Estimates from a network trained on simulations for known or invented materials (not first-principles results)

AgAuGeS₄ (I-4) was studied in ML-r2SCAN+rVV10, where its G equals 11.6 GPa.